Estimates for ideal, clean interfaces

crystal  method  remark  result
rhombohedral gallium oxide (01-12) with a tetragonal KAgO(101) overlayer  ML-estimated r2SCAN+rVV10  -  work of separation (WoS) 1.07 J/m²
tetragonal platinum manganese (001) with a tetragonal titanium aluminide (001) overlayer  ML-estimated r2SCAN+rVV10  -  work of separation (WoS) 5.05 J/m²
cubic boron nitride (110) with a cubic HoMg(100) overlayer  ML-estimated r2SCAN+rVV10  this method failed a lab check: work of separation  work of separation (WoS) 2.28 J/m²
lead(111) on a thorium dioxide (111) substrate  ML-estimated r2SCAN+rVV10  this method failed a lab check: a work of adhesion's change between two substrates  interfacial cleavage energy 0.4 J/m²
orthorhombic yttrium scandate (100) with a cubic gallium phosphide (100) overlayer  ML-estimated r2SCAN+rVV10  -  work of separation (WoS) 1.13 J/m²
trigonal Sm<sub>2</sub>O<sub>2</sub>Se(01-11) with a cubic magnesium indium sulfide (100) overlayer  ML-estimated r2SCAN+rVV10  -  work of separation (WoS) 0.58 J/m²
cubic TaIr<sub>3</sub>(100) with a cubic copper(100) overlayer  ML-estimated r2SCAN+rVV10  -  work of separation (WoS) 4.26 J/m²
hexagonal yttrium disilicide (10-10) with a cubic lithium(111) overlayer  ML-estimated r2SCAN+rVV10  -  work of separation (WoS) 1.95 J/m²
cubic lithium iodide (100) with an orthorhombic molybdenum digermanide (001) overlayer  ML-estimated r2SCAN+rVV10  this method failed a lab check: work of separation  work of separation (WoS) 0.52 J/m²
P4/nmm Ta2Se(001) on P41212 SiO2(001)  ML-estimated r2SCAN+rVV10  this method failed a lab check: work of separation  work of separation (WoS) 0.87 J/m²
C2/m In2Ge2O7(010) on Fm-3m Na2Te(111)  ML-estimated r2SCAN+rVV10  -  work of separation (WoS) 1.25 J/m²
trigonal BaMg<sub>2</sub>Bi<sub>2</sub>(0001) with a trigonal magnesium antimonide (01-11) overlayer  ML-estimated r2SCAN+rVV10  -  work of separation (WoS) 0.59 J/m²
orthorhombic ZnO<sub>2</sub>H<sub>2</sub>(101) with a trigonal cadmium metaarsenate (10-10) overlayer  ML-estimated r2SCAN+rVV10  -  work of separation (WoS) 0.97 J/m²
tetragonal hafnium oxide (001) with a tetragonal InGaSb<sub>2</sub>(100) [zincblende (110)] overlayer  ML-estimated r2SCAN+rVV10  -  work of separation (WoS) 0.33 J/m²
zirconium(0001) on a molybdenum diboride (01−12) substrate  ML-estimated r2SCAN+rVV10  this method has passed no lab check, and failed one on pairs that react  interfacial cleavage energy 4.75 J/m²
P-6m2 WN(0001) on P-3m1 Ta2C(01-11)  ML-estimated r2SCAN+rVV10  -  work of separation (WoS) 5.48 J/m²